Surrogate-model predictions

{"formula": "baddeleyite-type hafnium oxide", "case": "Zr–K complex (Zr_{Hf}–K_{i})", "xc": "surrogate HSE06", "binding energy Eb (energy released on pairing) for (Zr_{Hf}-K_{i})• from Zr_{Hf}× + K_{i}• [eV]": 0.05}
{"formula": "wurtzite aluminum nitride", "sg": "P63mc", "case": "Mn–Al complex (Mn_{Al}–Al_{i})", "xc": "ML-predicted HSE06", "binding energy Eb (energy released on pairing) for (Mn_{Al}-Al_{i})• from Mn_{Al}′ + Al_{i}•• [eV]": 2.68}
{"formula": "wurtzite gallium nitride", "sg": "P63mc", "case": "Nb–Li complex (Nb_{Ga}–Li_{i})", "xc": "estimated HSE06", "binding energy Eb (energy released on pairing) for (Nb_{Ga}-Li_{i})• from Nb_{Ga}× + Li_{i}• [eV]": 0.27}
{"formula": "4H-silicon carbide", "sg": "P63mc", "case": "Sc–Ni complex (Sc_{Si}–Ni_{i})", "xc": "surrogate HSE06", "binding energy Eb (energy released on pairing) for Fermi energy at the valence band edge [eV]": 1.13}